# Values estimated by a neural network for materials that may not exist (not simulated directly)

Calculations on Ba₃IrO₆ in R3̄, No. 148 with ML-r²SCAN yield a cohesive energy (E_coh) of 5.23 eV/atom.

Calculations on Sr3CrN4 in Pbca with ML-r²SCAN shifted to the HSE06 gap yield a photon energy at which the direct absorption coefficient reaches 10 μm⁻¹ of 3.06 eV.

Calculations on BiBrCaTe₂ in P1̄, No. 2 with ML-r²SCAN yield an estimated derivative of the band gap with respect to ln V of 1.37 eV.

Calculations on Ni₄Zn in P3̄m1, No. 164 with ML-r²SCAN yield a volume per atom of 10.9 Å3/atom.

Calculations on Cr₂O₁₈V₄Zn₅ in C2/m, No. 12 with ML-r²SCAN+U yield a θCW of 6 K.

Calculations on NiO₅Sr₄ in Fddd, No. 70 with ML-r²SCAN+U yield a universal anisotropy index A^U of 0.144.

Calculations on FeNa₂O₄Sn in I4̄, No. 82 with ML-r²SCAN yield an electron m* (∥ c) of 0.39 m₀.

Calculations on In₇Rh₃ in Im3̄m, No. 229 with ML-r²SCAN yield a luminous transmittance T_lum for a 10 nm thin film of 30.6 %.

Calculations on CaSe₂Sn in Pm, No. 6 with ML-r²SCAN+rVV10 yield an elastic stiffness constant C13 of 27 GPa.

With ML-r²SCAN+rVV10, we obtain for Cs₂P₂S₆ in Immm, No. 71 (temperature: 300 K) a phonon thermal conductivity of 0.84 W/(m K).

Calculations on MoPd₄V in P4/mmm, No. 123 with ML-r²SCAN yield a modulus of hydrostatic compression of 198 GPa.

Calculations on As₁₆Ga₈In₇Tl in I4̄2m, No. 121 with ML-HSE06 yield a net spin moment of 0.000 μ_B/atom.

With ML-r²SCAN with HSE06 band edges, we obtain for a Sc₅Si₃ contact to InAlAs₂(001) (remark: this method failed a lab check) a p-type Schottky barrier height of 1.07 eV.

Calculations on HfMoO₄ in C2/m, No. 12 (temperature: 300 K) with ML-r²SCAN+U yield a lattice thermal diffusivity αL of 9.2 mm²/s.

With ML-r²SCAN+rVV10, we obtain for Ag₃TaTe₄ in P4̄3m, No. 215 (temperature: 300 K) a heat-capacity-weighted anharmonic linewidth (% of frequency) of 2.46.

With ML-r²SCAN, we obtain for BaMg₃Nb₅ in Pmm2, No. 25 a net spin moment of 0.001 μ_B/atom.

Calculations on Ca₆Cr₃MnPd₃₁Pt₂ in P3, No. 143 with ML-r²SCAN yield an elastic stiffness constant C44 of 46.9 GPa.

Calculations on the ClO₃RbU (100) surface in P2₁/m, No. 11 with ML-r²SCAN yield an estimated E_gap at the surface of 2.15 eV.

With ML-r²SCAN, we obtain for N₁₀P₃TaTi₁₃ in Pm, No. 6 a net spin moment of 0.000 μ_B/atom.

With ML-HSE06, we obtain for a nitrogen-on-tellurium substitution in BaGeO₆Te in P312, No. 149 (remark: further charges may be stable) a (0/−) charge transition level below the CBM of 2.57 eV.

With ML-r²SCAN+rVV10, we obtain for a monoclinic As₂Te₃(001)/C15 YRh₂(111) stack a minimum atom–atom distance between film and substrate of 2.41 Å.

With ML-r²SCAN+rVV10, we obtain for NbNiOs in Cmcm a net spin moment of 0.000 μ_B/atom.

Calculations on DyCu4AgAs2Pd5 in Pmn21 with ML-r²SCAN yield an imaginary dielectric function ε2 (interband only) at 5 eV of 6.50.

With ML-r²SCAN+rVV10 shifted to the HSE06 gap, we obtain for AgLaSe₂ in Cmm2, No. 35 a zero-frequency electronic birefringence Δn(0) of 0.098.